# Properties predicted by machine learning (not calculations)

The point defect Co_Mg in ZnMg3O4 (Cm) was studied in ML-DD-RSH-CAM (remark: further charges may be stable), where its transition level above valence band (+1/0) equals 3.13 eV.
NbP(001) covered by RuB2(100) was studied in ML-r2SCAN+rVV10 (remark: this method failed a lab check), where its work of separation equals 4.59 J/m².